# Approximate values from a learned model

Q: What does ML-r²SCAN give for tetragonal Y2CoAl4Ge2 (space group I4/mmm)?
A: The dip reflectivity R_dip is 42 %.

Q: What does ML-r²SCAN give for orthorhombic CrZn5 (space group Cmmm)?
A: The dip reflectivity R_dip is 59 %.

Q: What does ML-r²SCAN give for tetragonal AlSc3 (space group P4/mmm)?
A: The dip reflectivity R_dip is 41 %.

Task: estimate the ML-r²SCAN result for orthorhombic Sr3AlSi (space group Cmcm).
Answer: dip reflectivity R_dip 37 %

Task: estimate the ML-r²SCAN result for trigonal Sc2Ga3Ag4 (space group P-3m1).
Answer: dip reflectivity R_dip 48 %

Q: What does ML-r²SCAN give for CaLa3Mg2Sn3 (space group P-3m1)?
A: The dip reflectivity R_dip is 46 %.

Task: estimate the ML-r²SCAN result for orthorhombic Gd5ON4 (space group Immm).
Answer: dip reflectivity R_dip 7 %

Task: estimate the ML-r²SCAN result for trigonal Ca3Ta6S2N5 (space group P-3m1).
Answer: dip reflectivity R_dip 40 %

Q: What does ML-r²SCAN give for Ca8C4Bi (space group C2/m)?
A: The dip reflectivity R_dip is 25 %.

Task: estimate the ML-r²SCAN result for orthorhombic Ti5Co6Cu (space group Immm).
Answer: dip reflectivity R_dip 51 %

Task: estimate the ML-r2SCAN+rVV10 result for tetragonal Y12Fe2BiAs3 (space group P4/mmm).
Answer: dip reflectivity R_dip 39 %

Q: What does ML-r²SCAN give for trigonal Sr3Ca14Mg6Bi3Pd12 (space group P3m1)?
A: The dip reflectivity R_dip is 40 %.